# Neural-network predictions for possibly hypothetical materials

YTa10V3N13 [P3m1, #156], neutral vacancy on the Ta sublattice, Ta-rich limit | ML-DFT-r2SCAN | Δμ_tot: 0.01 Bohr magnetons
VMoNi4 [C2/m, #12] | ML-DFT-r2SCAN | transverse acoustic velocity: 3.31 km/s
FeNi2Zn5 [Immm, #71] | ML-DFT-r2SCAN | cohesive energy with SOC: 2.74 eV atom⁻¹
Cr5As6Ni [R3m, #160] | ML-DFT-r2SCAN | N(EF): 0.375 per eV per atom
Th2SiC [P63/mmc] | ML-DFT-r2SCAN | B: 99 GPa
Sm3Lu2Rh5Se15 [P31m, #157] | ML-r2SCAN+rVV10 and r2SCAN | hole polaron effective mass: 1.22 m_e
SrAlAsTe [Pca2_1, #29] | ML-DFT-HSE06 | volume per atom: 29.8 Å³ per atom
Ca2(BO3)Br [P-3m1] | ML-r2SCAN shifted to the HSE06 gap | birefringence in the long-wavelength limit: 0.033
amorphous Zr90Al8H2 at 2.336 g/cm³ | ML-r2SCAN with HSE06's shift (remark: a learned potential made the glass; this method failed a lab check) | n at 633 nm: 2.513
Sc2Rh5Zn [Pbam, #55] | ML-DFT-r2SCAN | magnetization M: 0.001 Bohr magnetons per atom
Y6Al2GeS14 [P3, #143], temp. 300 K | ML-DFT-r2SCAN | κL: 1.57 W/(m·K)
GdTm2BTeO9 [Cc, #9] | ML-DFT-r2SCAN | maximum longitudinal piezoelectric voltage coefficient: 28 mV m/N